Surrogate-model predictions

{"formula": "HfO2", "sg": "Pca21", "case": "+1 state of N on interstitial sites, polar orthorhombic", "xc": "ML-HSE06", "long-range migration barrier [eV]": 1.47}